Al$_2$SbP [I$\bar{4}$2d] by ML-r2SCAN+SOC -> valence-band spin splitting 0.1 meV
Ga$_2$In$_2$AlTe$_4$Se [P2/m] by ML-r2SCAN+SOC -> valence-band spin splitting 0.0 meV
BaNb2O6 [C2/c] by ML-r2SCAN+SOC -> valence-band spin splitting 0.0 meV
Bi$_2$Ba$_2$Si$_4$O$_{13}$ [C2/c] by ML-r2SCAN+SOC -> valence-band spin splitting 0.0 meV
Ag2La2HfS6 [C2/m] by ML-r2SCAN+SOC -> valence-band spin splitting 0.0 meV
Ta$_7$EuO$_{19}$ [P6$_3$22] by ML-r2SCAN+SOC -> valence-band spin splitting 2.5 meV
SrGa2Ti2O8 [P-3] by ML-r2SCAN+SOC -> valence-band spin splitting 0.0 meV
Si$_{10}$H$_{10}$Cd$_2$N$_4$Br$_{10}$ [P2$_1$/c] by ML-r2SCAN+SOC -> valence-band spin splitting 0.0 meV
C18H18O2Mo2 [Cc] by ML-r2SCAN+SOC -> valence-band spin splitting 2.8 meV
SnTiO$_6$ [C2/m] by ML-r2SCAN+SOC -> valence-band spin splitting 0.0 meV
FrPoO$_3$H [P$\bar{1}$] by ML-r2SCAN+SOC -> valence-band spin splitting 0.0 meV
Co2ScO2(BO3) [Pbam] by ML-r2SCAN+SOC -> valence-band spin splitting 0.0 meV
RaAs2O6 [P63/mcm] by ML-r2SCAN+SOC -> valence-band spin splitting 0.0 meV
SrGeP$_2$ [Pna2$_1$] by ML-r2SCAN+SOC -> valence-band spin splitting 0.1 meV
Cs4Zr3Te16 [C2/c] by ML-r2SCAN+SOC -> valence-band spin splitting 0.0 meV
Nb$_2$SrF$_{12}$ [C2] by ML-r2SCAN+SOC -> valence-band spin splitting 1.2 meV
CaLaCuTe3 [Cmcm] by ML-r2SCAN+SOC -> valence-band spin splitting 0.0 meV
LiTiSi$_2$AgSe$_6$ [C2/c] by ML-r2SCAN+SOC -> valence-band spin splitting 0.0 meV
GeS$_3$ [P2$_1$/m] by ML-r2SCAN+SOC -> valence-band spin splitting 0.0 meV
CuInSiS4 [I-4] by ML-r2SCAN+SOC -> valence-band spin splitting 0.4 meV
LiGeBO$_4$ [I$\bar{4}$] by ML-r2SCAN+SOC -> valence-band spin splitting 0.1 meV
InSc$_{15}$Bi$_{16}$O$_{48}$ [R3] by ML-r2SCAN+SOC -> valence-band spin splitting 3.5 meV
Sr$_5$SiO$_4$Br$_6$ [C2/c] by ML-r2SCAN+SOC -> valence-band spin splitting 0.0 meV
Mg$_2$GeTe$_3$ [Immm] by ML-r2SCAN+SOC -> valence-band spin splitting 0.0 meV